Crystal; Space group; Case; Method; Formation energy [eV]
trigonal iron platinum gallium oxide FePtGaO6; P-31c, No. 163; neutral gallium vacancy (VGa), Ga-rich; ML-r²SCAN+U+rVV10; 7.06
tetragonal Ag2NaPS4; I-4, No. 82; neutral phosphorus vacancy (VP), P-rich; ML-r2SCAN; 3.64
tetragonal barium tantalum oxide BaTa4O6; P4/mmm, No. 123; neutral oxygen vacancy (VO), O-rich; ML-r2SCAN; 6.02
Rb6Na24Sn3Bi2As12; P212121; neutral Na vacancy, Na-rich; ML-r²SCAN+rVV10; 1.01
Bi2O3; Pccn; neutral Bi vacancy, Bi-rich; ML-r2SCAN; 5.37
CsBC3IF9; P213; neutral Cs vacancy, Cs-rich; ML-r2SCAN; 6.01
monoclinic intermetallic Ca5Zn2; C2/c, No. 15; neutral calcium vacancy (VCa), Ca-rich; ML-r2SCAN; 1.20
orthorhombic silver rhodium tin sulfide AgRhSnS3; Cmcm, No. 63; neutral tin vacancy (VSn), Sn-rich; ML-r²SCAN+rVV10; 2.33
Li2GeTe3; Imm2; neutral Li vacancy, Li-rich; ML-r²SCAN+rVV10; 2.25
triclinic CuIn2SnSiP5; P1, No. 1; neutral copper vacancy (VCu), Cu-rich; ML-r2SCAN; 1.27
Ni3Si4; Pnma; neutral Si vacancy, Si-rich; ML-r2SCAN; 1.15
triclinic AgHgCd2TlTeS4; P1, No. 1; neutral silver vacancy (VAg), Ag-rich; ML-r²SCAN+rVV10; 1.03
orthorhombic scandium indium nitride Sc7In3N2; Cmmm, No. 65; neutral nitrogen vacancy (VN), N-rich; ML-r2SCAN; 4.68
rhombohedral MgZnSeS; R3m, No. 160; neutral magnesium vacancy (VMg), Mg-rich; ML-r2SCAN; 5.61
tetragonal silver aluminum lead sulfide AgAlPbS4; I-4, No. 82; neutral sulfur vacancy (VS), S-rich; ML-r2SCAN; 1.07
hexagonal Nb5FeGe3B8; P6_3mc, No. 186; neutral germanium vacancy (VGe), Ge-rich; ML-r2SCAN; 0.74
tetragonal C8H24O4P2S; P4_2/nmc, No. 137; neutral phosphorus vacancy (VP), P-rich; ML-r2SCAN; 4.92
Ba2CaP4; Fdd2; neutral P vacancy, P-rich; ML-r²SCAN+rVV10; 1.56
monoclinic Ti6C3ON2; C2/m, No. 12; neutral oxygen vacancy (VO), O-rich; ML-r2SCAN; 4.82
hexagonal La2HgSb6Pd6; P-6m2, No. 187; neutral antimony vacancy (VSb), Sb-rich; ML-r2SCAN; 0.91
orthorhombic Ba3CaGeN4; Pca2_1, No. 29; neutral nitrogen vacancy (VN), N-rich; ML-r2SCAN; 1.70
Nb4Cr2Si5; Ibam; neutral Nb vacancy, Nb-rich; ML-r2SCAN; 2.44
Ag2CdSnS4; P-42m; neutral Sn vacancy, Sn-rich; ML-r2SCAN; 4.19
monoclinic calcium rhodium niobium oxide Ca2RhNbO6; P2_1/c, No. 14; neutral niobium vacancy (VNb), Nb-rich; ML-r2SCAN; 10.95